ML-hybrid DFT (HSE06) predicts that amorphous As<sub>30</sub>Sb<sub>11</sub>Se<sub>59</sub> (at.%) (remark: a learned potential made the glass) has an estimated E<sub>g</sub> excluding tail states of 2.07 eV. ML-DFT (r2SCAN) predicts that amorphous La<sub>0.47</sub>Si<sub>0.43</sub>Sc<sub>0.1</sub>O<sub>1.27</sub>N<sub>0.3</sub> (remark: a learned potential made the glass) has an estimated gap with tail states of 3.43 eV. ML-DFT (r2SCAN) gives amorphous Si<sub>0.68</sub>Al<sub>0.16</sub>Ta<sub>0.16</sub>O<sub>1.85</sub>N<sub>0.1</sub> (remark: a learned potential made the glass) an estimated gap with tail states of 3.32 eV. ML-r2SCAN+D3 gives amorphous Si10Se90 (remark: a learned potential made the glass) an estimated E<sub>g</sub> excluding tail states of 1.75 eV. ML-hybrid DFT (HSE06) predicts that amorphous SiO<sub>2</sub>–Sc<sub>2</sub>O<sub>3</sub>–Al<sub>2</sub>O<sub>3</sub>–Ta<sub>2</sub>O<sub>5</sub> (73.4 mol% SiO<sub>2</sub>, 11.4 mol% Sc<sub>2</sub>O<sub>3</sub>, 9.5 mol% Al<sub>2</sub>O<sub>3</sub>, 5.7 mol% Ta<sub>2</sub>O<sub>5</sub>) (remark: a learned potential made the glass) has an estimated gap with tail states of 5.44 eV. ML-DFT (r2SCAN) predicts that amorphous Si<sub>0.38</sub>Al<sub>0.37</sub>Ta<sub>0.25</sub>O<sub>1.53</sub>N<sub>0.27</sub> (remark: a learned potential made the glass) has an estimated gap with tail states of 3.00 eV. ML-DFT (r2SCAN) predicts that amorphous Al<sub>2</sub>O<sub>3</sub>–La<sub>2</sub>O<sub>3</sub>–GeO<sub>2</sub>–MgO (35.3 mol% Al<sub>2</sub>O<sub>3</sub>, 15 mol% La<sub>2</sub>O<sub>3</sub>, 28.6 mol% GeO<sub>2</sub>, 21.1 mol% MgO) (remark: a learned potential made the glass) has an estimated gap with tail states of 3.98 eV. ML-hybrid DFT (HSE06) gives amorphous Si<sub>0.86</sub>Ba<sub>0.1</sub>Mg<sub>0.04</sub>O<sub>1.22</sub>N<sub>0.43</sub> (remark: a learned potential made the glass) an estimated gap with tail states of 4.49 eV. ML-DFT (r2SCAN) predicts that amorphous La65Si28Ta7 oxide (remark: a learned potential made the glass) has an estimated gap with tail states of 4.27 eV. ML-r2SCAN+D3 predicts that amorphous Ge<sub>5</sub>As<sub>20</sub>Te<sub>23</sub>Se<sub>52</sub> (at.%) (remark: a learned potential made the glass) has an estimated E<sub>g</sub> excluding tail states of 1.38 eV. ML-DFT (r2SCAN) predicts that amorphous Ge<sub>0.69</sub>Mg<sub>0.18</sub>Sc<sub>0.13</sub>O<sub>0.93</sub>N<sub>0.55</sub> (remark: a learned potential made the glass) has an estimated gap with tail states of 2.77 eV. ML-r2SCAN+D3 gives amorphous Ge<sub>25</sub>Te<sub>51</sub>Se<sub>24</sub> (at.%) (remark: a learned potential made the glass) an estimated E<sub>g</sub> excluding tail states of 1.10 eV. ML-r2SCAN+D3 gives amorphous Ga<sub>11</sub>Sb<sub>8</sub>Te<sub>16</sub>Se<sub>65</sub> (at.%) (remark: a learned potential made the glass) an estimated E<sub>g</sub> excluding tail states of 1.09 eV. ML-DFT (r2SCAN) predicts that amorphous SiO<sub>2</sub>–Sc<sub>2</sub>O<sub>3</sub>–Y<sub>2</sub>O<sub>3</sub> (67.5 mol% SiO<sub>2</sub>, 16.6 mol% Sc<sub>2</sub>O<sub>3</sub>, 15.9 mol% Y<sub>2</sub>O<sub>3</sub>) (remark: a learned potential made the glass) has an estimated gap with tail states of 4.49 eV. ML-hybrid DFT (HSE06) gives amorphous La<sub>2</sub>O<sub>3</sub>–Al<sub>2</sub>O<sub>3</sub>–SiO<sub>2</sub> (35.2 mol% La<sub>2</sub>O<sub>3</sub>, 24.8 mol% Al<sub>2</sub>O<sub>3</sub>, 40 mol% SiO<sub>2</sub>) (remark: a learned potential made the glass) an estimated gap with tail states of 5.48 eV. ML-hybrid DFT (HSE06) predicts that amorphous Ge<sub>8</sub>Te<sub>7</sub>Se<sub>85</sub> (at.%) (remark: a learned potential made the glass) has an estimated E<sub>g</sub> excluding tail states of 2.08 eV. ML-hybrid DFT (HSE06) gives amorphous Si9Se74Te17 (remark: a learned potential made the glass) an estimated E<sub>g</sub> excluding tail states of 1.90 eV. ML-hybrid DFT (HSE06) gives amorphous Ge<sub>15</sub>Si<sub>18</sub>S<sub>67</sub> (at.%) (remark: a learned potential made the glass) an estimated E<sub>g</sub> excluding tail states of 3.32 eV. ML-DFT (r2SCAN) gives amorphous Si<sub>0.59</sub>Al<sub>0.32</sub>Y<sub>0.05</sub>Ti<sub>0.04</sub>O<sub>1.15</sub>N<sub>0.45</sub> (remark: a learned potential made the glass) an estimated gap with tail states of 2.65 eV. ML-hybrid DFT (HSE06) predicts that amorphous Al<sub>0.56</sub>Ge<sub>0.37</sub>La<sub>0.07</sub>O<sub>0.9</sub>N<sub>0.53</sub> (remark: a learned potential made the glass) has an estimated gap with tail states of 3.84 eV. ML-hybrid DFT (HSE06) gives amorphous Y<sub>7</sub>As<sub>40</sub>Se<sub>53</sub> (at.%) (remark: a learned potential made the glass) an estimated E<sub>g</sub> excluding tail states of 2.17 eV. ML-hybrid DFT (HSE06) predicts that amorphous As<sub>37</sub>Sb<sub>9</sub>Te<sub>20</sub>Se<sub>34</sub> (at.%) (remark: a learned potential made the glass) has an estimated E<sub>g</sub> excluding tail states of 1.72 eV. ML-DFT (r2SCAN) predicts that amorphous SiO<sub>2</sub>–Y<sub>2</sub>O<sub>3</sub>–Al<sub>2</sub>O<sub>3</sub> (54 mol% SiO<sub>2</sub>, 25.5 mol% Y<sub>2</sub>O<sub>3</sub>, 20.4 mol% Al<sub>2</sub>O<sub>3</sub>) (remark: a learned potential made the glass) has an estimated gap with tail states of 4.57 eV. ML-hybrid DFT (HSE06) predicts that amorphous Ta<sub>0.5</sub>Ti<sub>0.5</sub>O<sub>1.2</sub>N<sub>0.7</sub> (remark: a learned potential made the glass) has an estimated gap with tail states of 2.94 eV.